Compound & Symmetry & Functional & Remark & Highest phonon wavenumber at q = 0 (without LO–TO splitting) [cm^-1] \\
\hline
BiGaGe$_{7}$O$_{18}$ & P4$_{2}$nm & ML-r2SCAN meta-GGA & without LO-TO splitting & 853 \\
bismuth calcium tin oxide Bi$_{2}$CaSnO$_{6}$ & R3 & ML-r2SCAN meta-GGA & without LO-TO splitting & 621 \\